These calculated values have been blurred a little, so none is exact

formula  space group  case  theory  migration energy (within the (0 0 1) plane) [eV]
BN  P63/mmc  Br migration by the interstitial mechanism, hexagonal, charge -1  approximate r2SCAN  0.12